Surrogate-model predictions

Calculations on the (V$_{N}$ + C$_{i}$) complex in wurtzite GaN with ML-HSE06 (remark: shallow levels aren't counted) yield a transition level above valence band (0/-1) of 2.83 eV.
Calculations on the (Co$_{i}$ + N$_{i}$) complex in bixbyite In$_2$O$_3$ (#206) with ML-estimated HSE06 yield a binding energy (positive if they attract) (between neutral defects) of 1.44 eV.
Calculations on the (Ag$_{Si}$ + Te$_{Si}$) complex in c-Si with estimated HSE06 yield a binding energy (positive if they attract) (Ag_Si(-1) + Te_Si(0) → Ag_Si–Te_Si(-1)) of 2.16 eV.
Calculations on Li on Ga's site next to Lu on Ga's site in β-Ga2O3 (C2/m) with surrogate HSE06 yield a binding energy (positive if they attract) (Li_Ga(0) + Lu_Ga(0) → Li_Ga–Lu_Ga(0)) of 0.49 eV.
Calculations on Sn on Al's site next to W on Al's site in α-Al2O3 (R-3c) with estimated HSE06 yield a binding energy (positive if they attract) (Sn_Al(+1) + W_Al(0) → Sn_Al–W_Al(+1)) of 0.17 eV.
With estimated HSE06, we obtain for the (B$_{Y}$ + H$_{i}$) complex in cubic O$_3$Y$_2$ (remark: shallow levels aren't counted) a transition level below conduction band (-2/-3) of 0.2 eV.
With ML-predicted HSE06, we obtain for the (C$_{La}$ + Na$_{i}$) complex in hexagonal La$_2$O$_3$ (remark: shallow levels aren't counted) a transition level below conduction band (+3/+2) of 4.76 eV.
Calculations on S on Se's site next to Y on Zn's site in zinc-blende ZnSe (F-43m) with ML-estimated HSE06 yield a binding energy (positive if they attract) (Fermi level at mid-gap) of 0.14 eV.
With estimated HSE06, we obtain for scandium interstitial migration in InP (#216) (zinc-blende, triply positive) a migration barrier of 1.59 eV.
With estimated r2SCAN, we obtain for tellurium interstitial migration in CaF$_2$ (#225) (fluorite-type, singly positive) a migration barrier of 1.23 eV.
With ML-estimated HSE06, we obtain for the (Mg$_{B}$ + Sn$_{B}$) complex in h-BN a binding energy (positive if they attract) (Fermi level at the valence band's top) of 0.41 eV.
With surrogate HSE06, we obtain for P on N's site next to Y on Al's site in wurtzite AlN (P63mc) a binding energy (positive if they attract) (P_N(+3) + Y_Al(+1) → P_N–Y_Al(+4)) of 1.19 eV.